Machine-learning estimates, not calculations

Task: estimate the estimated r²SCAN+rVV10 result for V2O5 (001) on KAuO2 (011).
Answer: interface separation energy 0.52 J/m²

Q: What does estimated r²SCAN+rVV10 give for Sr2Ru3O10 (10-1) on WC (10-10)?
A: The interface separation energy is 2.34 J/m².

Task: estimate the estimated r²SCAN+rVV10 result for P63/mmc Ti2GaC(0001) on I4/mmm TiGa3(112).
Answer: interface separation energy 3.87 J/m²

Task: estimate the estimated r²SCAN+rVV10 result for SnSe (111) (Cmcm) on BaSnF6 (01-12).
Answer: interface separation energy 0.35 J/m²

Task: estimate the estimated r²SCAN+rVV10 result for Sr2Si (001) on AlGaN2 (100) [wurtzite (11-20)].
Answer: interface separation energy 1.51 J/m²

Q: What does estimated r²SCAN+rVV10 give for NiGe (101) on FeRh (110)?
A: The interface separation energy is 3.27 J/m².

Q: What does estimated r²SCAN+rVV10 give for V (110) deposited on ZrC (001) (remark: this method has passed no lab check, and failed one on pairs that react)?
A: The work of interfacial separation per unit area is 3.95 J/m².

Q: What does estimated r²SCAN+rVV10 give for NbIr (110) on NaN3 (11-20) (remark: this method failed a lab check: work of separation)?
A: The interface separation energy is 1.34 J/m².

Q: What does estimated r²SCAN+rVV10 give for MgAu (111) on Au (111)?
A: The interface separation energy is 2.18 J/m².

Q: What does estimated r²SCAN+rVV10 give for TiSi (110) on Cr2AlC (0001)?
A: The interface separation energy is 4.26 J/m².

Q: What does estimated r²SCAN+rVV10 give for P63/mcm Ti5Si3(10-10) on Imm2 Cu2SnTe3(010)?
A: The interface separation energy is 2.12 J/m².

Q: What does estimated r²SCAN+rVV10 give for Fe (110) on Bi2O2S (021) (remark: this method failed a lab check: work of separation)?
A: The interface separation energy is 1.67 J/m².